Wherever a method is named below, the value is a machine-learned estimate of what it would give, not a calculation or measurement. Some random noise has been added.

In the case of a pair made of a Te-for-O substitution and Hf at an interstitial site in rutile titanium(IV) oxide, the binding energy Eb for neutral defects (> 0 is attractive) from ML-HSE06 is -1.3 eV.
The table lists the ML-r2SCAN relaxed separation energy per unit area for Ag(001) bonded to HfC(001) (rock salt type) with boron at 8.4 atoms per nm² in between (remark: not checked against measurements) as about 2.01 J m⁻².
For the film-substrate work of separation (including relaxation, with the impurity remaining on the surface where it is more stable) of an overlayer of K(110) on TaN-ended TaN(10-11) (tungsten carbide structure) with 1.4e15 manganese atoms per square centimetre at the buried interface (remark: not checked against measurements), ML-r2SCAN yields about 0.9 J m⁻².
The ML-HSE06 data give the binding energy E_b (neutral defects, positive means attraction) for a substitutional nitrogen atom complexed with molybdenum at an interstitial site in diamond cubic silicon (Fd-3m) as about 1.60 eV.
